Calculated results with some random noise added

approximate HSE run on tetragonal SnO [P4/nmm, tetragonal], Si_i diffusion, 2+ charge state (remark: r2SCAN's barrier changed by +0.76 eV from the smaller supercell to the larger, so it may not be converged in the cell's size; The r2SCAN search in 216 sites also met a path whose top is at only about 1.3 eV) finished: migration barrier (within the (0 0 1) plane) = 1.86 eV
approximate HSE run on wurtzite AlN, Sc_Al-Hf_Al finished: transition level above valence band (0/-1) = 5.11 eV
approximate HSE run on monoclinic ZrO2 [P21/c], Cl on O's site next to Ga on Zr's site finished: binding energy (positive if they attract) (Cl_O(-1) + Ga_Zr(-1) → Cl_O–Ga_Zr(-2)) = 1.53 eV
approximate HSE run on zinc-blende InP [F-43m], N on P's site next to N on P's site finished: binding energy (positive if they attract) (Fermi level at the conduction band's bottom) = 0 eV
approximate HSE run on 2H-MoS2 [P63/mmc], O on S's site next to P on S's site finished: transition level below conduction band (0/-1) = 2.21 eV
approximate HSE run on wurtzite GaN [P63mc], Al on Ga's site next to a vacancy of N finished: binding energy (positive if they attract) (between neutral defects) = -0.42 eV
approximate HSE run on ZB GaAs, Se_As-Mg_Ga finished: binding energy (positive if they attract) (Mg_Ga(-1) + Se_As(+1) → Mg_Ga–Se_As(0)) = 0.65 eV
approximate HSE run on anatase TiO2 [I41/amd, tetragonal], Ge_i diffusion, 4+ charge state finished: migration barrier (in all three dimensions) = 1.29 eV